ML estimates for possibly hypothetical materials:

Within ML-r2SCAN+rVV10 with HSE06 band edges, O on As's site in Ag2AsPSe4 [P1] (in the growth that favours it most) (remark: further charges may be stable) is found to have a formation energy with Fermi level in mid gap of 1.50 eV.

melt-quenched amorphous TiO₂-SiO₂ (33 mol% SiO₂, balance TiO₂) was studied in ML-r2SCAN with HSE06's shift (remark: a learned potential made the glass; this method failed a lab check), where its predicted Tauc gap equals 4.29 eV.

melt-quenched amorphous TeO₂-In₂O₃-ZrO₂ (molar ratio 62.1:14.9:23) was studied in ML-r²SCAN (remark: a learned potential made the glass), where its static dielectric constant equals 17.8.

Within ML-r²SCAN, the (0001) ZrTa₂N₂ surface [P6₃/mmc, no. 194] is found to have a work function of 3.92 eV.

A dilute Al solute in Ag [P63/mmc] was studied in ML-r²SCAN, where its heat of solution from its element equals -0.16 eV.

Pm-3m RuAl(111) on Fm-3m HgF2(111) was studied in ML-r2SCAN+rVV10 with HSE06 band edges (remark: this method failed a lab check), where its electron barrier equals -0.21 eV.

potassium tetrabromozincate [P2₁, no. 4] was studied in ML-r2SCAN and r2SCAN+rVV10, where its static dielectric constant equals 6.14.

The (210) surface of Sr6LaGaTe8 [Pmn21] was studied in ML-r²SCAN, where its ionization potential equals 4.35 eV.

Within ML-r2SCAN+rVV10 with HSE06 band edges, Ag(111) on BeO(11−20) (wurtzite structure) is found to have an electron barrier of 4.98 eV.

Within ML-r2SCAN+rVV10, ZnSc₂Se₂ [I4/mmm, no. 139] is found to have a predicted band gap of 0.00 eV.

amorphous SiO₂/HfO₂ with a mixed-oxide dipole layer (75% Zr, 25% Li) was studied in ML-r²SCAN (remark: a learned potential made the glass; this method failed a lab check; the HfO2 is largely crystalline), where its threshold shift equals -0.362 V.

A dilute Si solute in tin [Fd3̄m, no. 227] was studied in ML-r²SCAN, where its heat of solution from its element equals 0.75 eV.

Within ML-HSE, an O-for-Se substitution (OSe) in Cd₂TeSe [P3m1, no. 156] (remark: further charges may be stable) is found to have a transition level above valence band (0/-1) of 1.48 eV.

The (0001) surface of MgAl2Se4 [R-3m] was studied in ML-r2SCAN+rVV10, where its ionization potential equals 5.21 eV.

Within ML-r2SCAN+U, LiTmTiO4 [P4/nmm] is found to have a mean electron effective mass of 0.96 electron masses.

Within ML-r2SCAN, averaged at 300 K, over all directions, ZrW2O8 [C2/c] is found to have a mean hole mass of 3.6 mₑ.